{"formula": "Cd2 Na1 Pr1 S4", "sg": "Pmn2₁, #31", "case": "carriers: holes", "xc": "ML-HSE06 with spin-orbit coupling where it matters, averaged at 300 K, over all directions", "avg. mh* at the HSE06 level [m_e]": 1.26}
{"formula": "Ge/Si₀.₂₈₁₂₅Ge₀.₅₉₃₇₅Sn₀.₁₂₅, coherently strained to (001)-oriented Si₀.₇₅Ge₀.₂₅", "xc": "ML-HSE06 + spin-orbit coupling", "remark": "this method failed a lab check", "ΔEc (second layer relative to the first layer) [eV]": -0.20}
{"formula": "LaYb3H9", "sg": "P3m1", "xc": "ML-DFT (r2SCAN)", "predicted bandgap [eV]": 0.00}
{"formula": "Ge1 Ni6 O8", "sg": "Fm3̄m, #225", "xc": "ML-hybrid DFT (HSE06)", "predicted bandgap [eV]": 4.45}
{"formula": "Bi6 N1 S2", "sg": "C2/m, #12", "xc": "ML-r²SCAN+rVV10", "heat of formation [eV per atom]": -0.07}
{"formula": "Ba4 Cu1 O12 W2 Y1", "sg": "C2/m, #12", "xc": "ML-DFT (r2SCAN)", "heat of formation [eV per atom]": -2.88}
{"formula": "Hf2 Si1 Te2", "sg": "R3̄m, #166", "case": "(0001) face", "xc": "ML-r²SCAN+D4", "surface energy per unit area [J m⁻²]": 0.12}
{"formula": "Sb1 Si1 Sr2 Zn6", "sg": "R3̄m, #166", "xc": "ML-DFT (r2SCAN)", "predicted bandgap [eV]": 0.00}